Estimated by a model fitted to DFT

Q: What does estimated r2SCAN+rVV10 give for a hexagonal Pt2Ge(10-10)/CuAu-I-type MnPt(110) stack?
A: The work of separation W_sep is 3.41 J m⁻².

Task: estimate the estimated r2SCAN+rVV10 result for a tetragonal Hf5Te4(100)/cuprite Cu2O(110) stack (remark: this method failed a lab check: work of separation).
Answer: work of separation W_sep 1.32 J m⁻²

Task: estimate the estimated r2SCAN+rVV10 result for an α-CaF2(111)/trigonal Tm2O2S(0001) stack.
Answer: work of separation W_sep 1.53 J m⁻²

Q: What does estimated r2SCAN+rVV10 give for an orthorhombic P2O5(100)/cubic K2PtCl6(110) stack?
A: The work of separation W_sep is 0.19 J m⁻².

Q: What does estimated r2SCAN+rVV10 give for Ir(111)/LiYF4(112) (scheelite structure) (remark: this method failed a lab check: a work of adhesion's change between two substrates)?
A: The work of separation W_sep is 0.54 J m⁻².

Task: estimate the estimated r2SCAN+rVV10 result for an orthorhombic SrSnO3(001)/orthorhombic GdScO3(001) stack.
Answer: work of separation W_sep 3.35 J m⁻²

Q: What does estimated r2SCAN+rVV10 give for Zr(0001)/NbB(111) (CrB structure) (remark: this method has passed no lab check, and failed one on pairs that react)?
A: The work of separation W_sep is 4.53 J m⁻².

Task: estimate the estimated r2SCAN+rVV10 result for a cubic FeNi3(111)/tetragonal Sn(110) stack.
Answer: work of separation W_sep 2.59 J m⁻²